We used a machine-learned model to estimate what the named method would give for every value below; these are not calculations or measurements. Some random noise has been added.

For the O_i defect at the buried interface of Zr5Ge3-covered Si(001) (remark: an idealized interface), we find the ML-estimated r2SCAN segregation energy per dopant atom to be -0.62 eV.
ML-estimated r2SCAN minimum segregation energy (interface minus semiconductor interior, at the most favourable site) for an interface between Nb3Ge (A15) and Ge(110) containing the Ni_i defect (remark: an idealized interface): -2.5 eV.
As for the Mg-on-Si substitution sitting between the HfGe film and the Si(110) surface (remark: an idealized interface), the interfacial segregation energy with ML-estimated r2SCAN comes out at -3.5 eV.
The segregation energy (energy change on moving the dopant from inside the semiconductor to its most stable interface site) for the Pb/SiGe(001) heterointerface hosting the Zr_i defect (remark: an idealized interface), according to ML-estimated r2SCAN, is -2.0 eV.
The ML-estimated r2SCAN data give the segregation energy (minimum dopant energy over interface sites minus its energy within the semiconductor) for a single vanadium interstitial at the Si(001) face beneath a layer of MgIn (remark: an idealized interface) as about -1.4 eV.
The short answer is that the ML-estimated r2SCAN interfacial segregation energy for a single Au interstitial sitting between the amorphous Ba0.8La0.2O1.1 film and the Si(001) surface (remark: an idealized interface; a learned potential made the glass) is -2.3 eV.
Here the minimum segregation energy (interface minus semiconductor interior, at the most favourable site) for Ga on the Si sublattice at an interface site in the NbAu2/Si(111) stack (remark: an idealized interface) is given by ML-estimated r2SCAN as -0.99 eV.
We consider the N_Si substitutional defect sitting between the NiGe film and the Si(111) surface (remark: an idealized interface), for which the ML-estimated r2SCAN interface segregation energy is about -2.0 eV.
For a system consisting of a single W interstitial at the interface of Ge(110) with an overlayer of Rh (remark: an idealized interface), the ML-estimated r2SCAN interfacial segregation energy is -3.9 eV.
For Mg on the Si sublattice at the Si(111) face beneath a layer of ScPt3 (remark: an idealized interface), the ML-estimated r2SCAN dopant segregation energy (positive if the dopant prefers the semiconductor interior to every interface site) is -3.18 eV.
The entry for the Au_i defect at the interface of HfSi on SiGe(001) (remark: an idealized interface) records the ML-estimated r2SCAN interface segregation energy as -2.81 eV.
The value we adopt for the ML-estimated r2SCAN segregation energy per dopant atom of an extra Sc atom between lattice sites at the amorphous Zn0.7Zr0.3O1.3/Si(001) interface (remark: an idealized interface; a learned potential made the glass) is -4.17 eV.
Turning to one Sn atom in place of a host Si atom where PdSi meets SiGe(110) (remark: an idealized interface), the ML-estimated r2SCAN segregation energy per atom (most stable interface position minus a position inside the semiconductor) amounts to -0.7 eV.
What does ML-estimated r2SCAN give for the segregation energy per dopant atom of Mo at an interstitial site at the interface between PdGe and Si(001) (remark: an idealized interface)? -1.7 eV.
The interfacial segregation energy that ML-estimated r2SCAN assigns to an interface between Y2Au and Si(110) containing an interstitial H atom (remark: an idealized interface) is -1.93 eV.
According to ML-estimated r2SCAN, the interface segregation energy (referenced to the dopant inside the semiconductor, negative if the best interface site attracts it) for the TiC (rock salt)/Si(111) heterointerface hosting Na at an interstitial site (remark: an idealized interface) equals about -1.1 eV.
